All results below come from a machine-learned surrogate that estimates what the named method would give; none is a calculation or measurement. Some random noise has been added.

Estimated segregation energy (dopant energy at the best interface site minus that inside the semiconductor) for the In_Ge substitutional defect where Ir2Si meets Ge(111) (remark: an idealized interface) (estimated r2SCAN): -0.9 eV.
If estimated r2SCAN is used for substitutional C at the boundary between Si(001) and a film of Mo (bcc) (remark: an idealized interface), the resulting interface segregation energy (referenced to the dopant inside the semiconductor, negative if the best interface site attracts it) is -0.4 eV.
In the estimated r2SCAN description of In on a host lattice site placed at the Nb-on-Ge(001) interface (remark: an idealized interface), the segregation energy per atom (most stable interface position minus a position inside the semiconductor) is -1.4 eV.
Note on interstitial Na at the interface that Si(110) forms with Hf (remark: an idealized interface): best-site segregation energy (interface minus semiconductor interior) with estimated r2SCAN is -1.32 eV.
In the estimated r2SCAN description of CaSi on Si(110) with the Hf interstitial at the interface (remark: an idealized interface), the solute segregation energy (energy with the dopant at its preferred interface site less that with it in the semiconductor) is about -1.0 eV.
Here the interface segregation energy for an extra Mn atom between lattice sites at the boundary between SiGe(001) and a film of HfSi2 (remark: an idealized interface) is given by estimated r2SCAN as -2.6 eV.
Checked the estimated r2SCAN segregation energy for the CoSi2/SiGe(001) heterointerface hosting the Li interstitial (remark: an idealized interface) and got about -1.2 eV.
Applied to the Ta_i defect placed at the Bi-on-Ge(001) interface (remark: an idealized interface), estimated r2SCAN gives the segregation energy (minimum dopant energy over interface sites minus its energy within the semiconductor) as about -0.9 eV.
Result for one Nb atom in an interstitial position at the Pt2Ge/Si(001) interface (remark: an idealized interface), estimated r2SCAN level, interface segregation energy (lowest-energy interface site minus semiconductor bulk site): about -2.6 eV.
Within estimated r2SCAN, the segregation energy (best interface site versus semiconductor bulk, negative values favour pile-up) for substitutional Si at the boundary between Ge(111) and a film of Nb5Si3 (remark: an idealized interface) comes to about -0.06 eV.
Going by estimated r2SCAN, the interface segregation energy (lowest-energy interface site minus semiconductor bulk site) for a single S interstitial located at the Si(001)/Hf2Pd boundary (remark: an idealized interface) should be about -3.80 eV.
[estimated r2SCAN] The interfacial segregation energy for a single Pd interstitial at the boundary between Si(001) and a film of Al (remark: an idealized interface) is -2.4 eV.
According to estimated r2SCAN, the interfacial dopant segregation energy for a substitutional Be atom located at the Si(110)/NiSi2 boundary (remark: an idealized interface) equals -3.0 eV.
